Crystal; Space group; System; Theory; Median mean free path of heat carriers [nm]
Ba₂LaRuO₆; Fm3̄m, #225; at 300 K; ML-r2SCAN; 3.05